Surrogate-model predictions

m-ZrO2, niobium replacing a zirconium atom paired with silicon substituting for oxygen
functional: ML-estimated HSE06
remark: shallow levels aren't counted
-2/-3 ionization level above the VBM: 5.04 eV

La2O3 in P-3m1, Lu migration by the interstitial mechanism, hexagonal, charge +3
functional: ML-HSE06
rate-limiting migration barrier: 1.47 eV

polar orthorhombic HfO2, N_O-Mn_i complex
functional: surrogate HSE06
binding energy (positive if they attract) (N_O(-1) + Mn_i(-2) → N_O–Mn_i(-3)): -0.07 eV

2H-MoS2, nearest-neighbour pair of the Na_i defect and Sn at a site normally held by Mo
functional: ML-predicted HSE06
equilibrium binding energy at mid-gap: 0.93 eV